Estimates, from a fitted model

compound | ML-estimated thermal conductivity [W m⁻¹ K⁻¹]
Nb2Pt3O8, 5.6
In$_3$Ag$_2$SbSe$_7$, 0.434
LaIn4O12, 2.43
CaGaAsO, 4.54
Ag$_2$CsCl$_3$, 0.194
K2Si2MnO6, 2.13
VSO, 3.80
Al$_5$Ho$_3$O$_{12}$, 9.3
SnHgAs$_2$, 2.86
CeC$_{0.97}$N$_{0.03}$, 4.90
Fe$_{1.9}$Co$_{0.1}$O$_3$, 9.0
SnMgP$_2$, 7.8
Sm3ZrSb5, 8.7
InTb3S6, 1.21
Co$_6$Rb$_3$S$_7$, 2.84
KI$_3$Pt$_2$, 4.09
Er3Ni5O12, 3.83
Fe$_2$O, 10.8
Dy$_6$Te$_2$Ni, 2.57
VLi$_3$S$_4$, 3.16
SnAg$_2$SrSe$_4$, 0.494
CeYb$_7$O$_{12}$, 3.64
Mn$_{2.97}$Mg$_{0.03}$Si$_2$Te$_6$, 1.69
In$_5$LiS$_8$, 2.39
Mg1.8Cd0.2Ge, 3.22
GaYb$_3$O$_6$ (Cmc2$_1$), 3.84
Cu$_3$NbS$_{3.61}$Se$_{0.39}$ (P$\bar{4}$3m), 3.06
As$_{1.18}$P$_{0.82}$SnZn, 3.04
Ge$_{2.4}$Hf$_5$Si$_{0.6}$, 10.7
Gd$_{2.99}$Pb$_{0.01}$Fe$_5$O$_{12}$, 4.58
RhAl$_2$, 43.8
RuBi3, 3.38